Estimated by a model fitted to DFT

Formula & Theory & Remark & Work of separation [J/m²] \\
\hline
413 MAX phase AlTi$_{4}$N$_{3}$(0001)/cubic ScPdSb(100) stack & surrogate r2SCAN+rVV10 & this method failed a lab check: work of separation & 2.8 \\
Pnma Ni2Ge(001) on I4/mmm Ba4As2O(001) & surrogate r2SCAN+rVV10 & this method failed a lab check: work of separation & 1.74 \\
rutile iridium oxide (100)/hexagonal copper(II) sulfide (0001) stack & surrogate r2SCAN+rVV10 & - & 1.53 \\
Ca(111) on LiNbO3(11−20) (lithium niobate structure) & surrogate r2SCAN+rVV10 & this method failed a lab check: a work of adhesion's change between two substrates & 1.92 \\